Surrogate-model predictions

Within surrogate HSE06, the Fe_Al–H_i complex in sapphire (Al2O3) is found to have a pair binding energy ((Fe_Al-H_i)^{0} formed from Fe_Al^{1-} + H_i^{1+}, energy cost of separating the pair) of 1.23 eV.
The Mg_C–Ta_Si complex in 4H-SiC [P63mc] was studied in surrogate HSE06, where its pair binding energy ((Mg_C-Ta_Si)^{0} formed from Mg_C^{1-} + Ta_Si^{1+}, energy cost of separating the pair) equals 1.65 eV.
Within ML-predicted HSE06, the Li_i–Ni_i complex in monoclinic HfO2 [P21/c] (remark: shallow levels aren't counted) is found to have a trap level Et − Ev (0/1−) of 5.23 eV.
F on O's site next to interstitial O in alpha-quartz SiO2 [P3221] was studied in surrogate HSE06, where its pair binding energy ((F_O-O_i)^{1-} formed from F_O^{1+} + O_i^{2-}, energy cost of separating the pair) equals 5.5 eV.
Within ML-predicted r²SCAN, diffusion of the Sb_Zr-V_Zr complex in tetragonal ZrO2 (triply negative) is found to have a migration barrier of 3.02 eV.
The Ga_Al–Sn_Al complex in AlN was studied in ML-HSE06, where its pair binding energy ((Ga_Al-Sn_Al)^{1-} formed from Ga_Al^{0} + Sn_Al^{1-}, energy cost of separating the pair) equals 0.06 eV.